Q: What does ML-r2SCAN with HSE06's shift give for amorphous Si-Al-O-N (cation ratio Si:Al = 89:11, N/(N+O) = 0.22) (remark: a learned potential made the glass; this method failed a lab check)?
A: The estimated Tauc gap is 5.9 eV.

Task: estimate the ML-r2SCAN with HSE06's shift result for amorphous Zr-Ca-Li-B-O-N (cation ratio Zr:Ca:Li:B = 57:21:19:3, N/(N+O) = 0.23) (remark: a learned potential made the glass; this method failed a lab check).
Answer: estimated Tauc gap 3.7 eV

Task: estimate the ML-r2SCAN with HSE06's shift result for amorphous Si-Al-O-N (cation ratio Si:Al = 89:11, N/(N+O) = 0.26) (remark: a learned potential made the glass; this method failed a lab check).
Answer: estimated Tauc gap 5.7 eV

Task: estimate the ML-r2SCAN with HSE06's shift result for amorphous Si-B-Ti-O-N (cation ratio Si:B:Ti = 80:16:4, N/(N+O) = 0.22) (remark: a learned potential made the glass; this method failed a lab check).
Answer: estimated Tauc gap 4.3 eV

Q: What does ML-r2SCAN with HSE06's shift give for amorphous Cu–As–Se (28 at.% Cu, 42 at.% As and 30 at.% Se) (remark: a learned potential made the glass; this method failed a lab check)?
A: The estimated Tauc gap is 1.1 eV.

Task: estimate the ML-r2SCAN with HSE06's shift result for amorphous Mg–Te–Se (6 at.% Mg, 45 at.% Te and 49 at.% Se) (remark: a learned potential made the glass; this method failed a lab check).
Answer: estimated Tauc gap 0.8 eV

Task: estimate the ML-r2SCAN with HSE06's shift result for amorphous HfSrZrOx (Hf:Sr:Zr = 79:18:3) (remark: a learned potential made the glass; this method failed a lab check).
Answer: estimated Tauc gap 5.5 eV

Task: estimate the ML-r2SCAN with HSE06's shift result for amorphous Te57Fe37La6 oxide (remark: a learned potential made the glass; this method failed a lab check).
Answer: estimated Tauc gap 3.6 eV